Within ML-r²SCAN, Co7Re2Sc3 in P63/mmc, No. 194 is found to have a heat of formation of -0.18 eV atom⁻¹.
Within ML-r²SCAN, Ir3NbTi4 in I4/mmm, No. 139 is found to have a heat of formation of -0.81 eV atom⁻¹.